Values estimated by a neural network for real and hypothetical materials (not first-principles results).

Formula; Space group; Case; Functional; Remark; Result
β-Ga2O3(-201) covered by PdGa5; -; -; ML-r2SCAN with HSE06 band edges; this method failed a lab check; electron barrier 0.44 eV
Lu2 Mg1 O6 Te1; P21/c, No. 14; -; ML-r²SCAN; -; electronic permittivity 4.56
aluminum nitride (10-10) covered by lanthanum monosilicide; -; -; ML-r2SCAN with HSE06 band edges; this method failed a lab check; electron barrier 2.43 eV
Pd (palladium); R-3m, No. 166; Cu as a dilute alloying solute; ML-r2SCAN+rVV10; -; heat of solution from its element -0.11 eV